Predictions of a model fitted to DFT for possibly hypothetical materials (not calculations)

We ran ML-r²SCAN+rVV10 on monoclinic Pb₂ZnS₃ (space group Cc) (at T = 300 K) and found that its percentage share of four-phonon interactions in the scattering of heat-conducting phonons is 17.3.